Surrogate-model predictions for real and hypothetical materials:

formula; symmetry; case; functional; surface energy [J/m²]
Y3NiZn; Fmmm; (011) surface; ML-r2SCAN meta-GGA; 1.12